Estimates, from a fitted model

Each compound, then its ML-estimated indentation hardness [GPa]
Eu2LaNbO7 8.3
Zr3GeC2 4.12
Ba0.95Sr0.05B8O13 9.0
ZrAlCu2 4.94
CaMn2Fe2 3.87
Nb2SbN 5.9
PdFe2 3.07
Nb2NC 16.0
GeSiO4 9.5
AgZnAsS3 1.89
Co8Sb4IrO4 7.1
ZrTa4B5 27.0
CuMoNbW 5.3
LiCo3PN5 11.0
Ba3Zr2CdTeS7 2.73
LiB6 27.8
PrO12 2.05
HoZnSc 1.95
Zr2SSb 4.88
CeC 6.7
Ni3BC2 10.7
C0.96N0.04 40.4
YbTi 1.05
Mn1.6125Fe0.5375Ir5La2 (space group P4/mbm) 5.6
LaY2TaO7 8.5
As0.85Sb0.15 1.56
Y2Ir4Ge2B 9.6
Co10InBiSb4 6.2
KPt2Te3 1.30
CeB5ClO11 7.6
Ba0.8La0.2 (space group Im-3m) 0.432
VCo2 (space group P63/mmc) 9.0